Predictions of a model fitted to DFT for materials that may not exist.

HfTiC2(10-12) slab in P6_3/mmc
functional: ML-r²SCAN
E_surf: 2.6 J/m²

AgFe2S3(110) slab in Cmce
functional: an ML model of the study of adsorption in HSE06 (starting from r²SCAN+rVV10's structures)
O adsorption energy (HSE06): 1.8 eV

junction between InxGa1−xAs (x = 0.625) and In0.5Al0.25Ga0.25As grown on InP(001)
functional: ML-HSE06 with spin–orbit coupling
remark: this method failed a lab check
CBO (In0.5Al0.25Ga0.25As relative to In0.625Ga0.375As): 0.3 eV

Sc3TaCrO10 in Pna2_1
functional: ML-r²SCAN
me*: 10 m0

KY2VGe2O9 in P-1, (1-20) surface
functional: ML-r²SCAN+U
E_surf: 1.0 J/m²

amorphous Si81Ca19 oxynitride with 51% N
functional: ML-r²SCAN
remark: a learned potential made the glass
DC dielectric constant: 8

TlAg7Sc8Hf8S32 in Fmm2
functional: ML-r²SCAN
estimated electronic band gap: 1.3 eV

AuGa in contact with a-Al2O3, interfacial oxygen 2 nm⁻²
functional: ML-r²SCAN
remark: a learned potential made the glass; this method failed a lab check
effective work function (EWF): 4.7 eV

CoPdPt2O6 in Cmmm, at 300 K
functional: ML-r²SCAN+U
phonon thermal conductivity of the isotopically pure crystal: 29 W/(m·K)

Zr3Pt in Cmcm, Pt–Zr exchange defect, charge: 0
functional: ML-r²SCAN
swap energy ΔE_swap for two nearby atoms: 2.0 eV

PrV3O9 in P21/m
functional: ML-r²SCAN
isotopically pure average lattice thermal conductivity at room temperature (r2SCAN, BTE): 2.4 W/(m·K)

CoPt6Zn in P4/mmm, (103) surface
functional: ML-r²SCAN
E_surf: 1.9 J/m²